ML-r2SCAN+rVV10 predicts that the (120) facet of ordered In0.2Al0.8Sb (I-4) has an E_vac − E_VBM of 5.06 eV.
ML-r2SCAN meta-GGA predicts that the (130) facet of Nd12GeO20 (I-4) (remark: 4f levels left out) has an E_vac − E_VBM of 4.72 eV.
ML-r2SCAN meta-GGA gives the (2-1-14) facet of BiIr3S6 (P-31c) an E_vac − E_VBM of 4.98 eV.
ML-r2SCAN+rVV10 gives the (100) facet of BaSn2P2 (P42mc) an E_vac − E_VBM of 4.08 eV.
ML-r2SCAN meta-GGA predicts that the (001) surface of SrZnO2 (Pmmn) has an E_vac − E_VBM of 4.44 eV.
ML-r2SCAN+rVV10 predicts that the (11-20) facet of YHI2 (R3m) has an E_vac − E_VBM of 5.96 eV.
ML-r2SCAN+rVV10 predicts that the (10-2) facet of NaH2SeI (P21) has an E_vac − E_VBM of 6.16 eV.
ML-r2SCAN+rVV10 predicts that the (111) facet of BaSiSeS2 (Pnma) has an E_vac − E_VBM of 5.16 eV.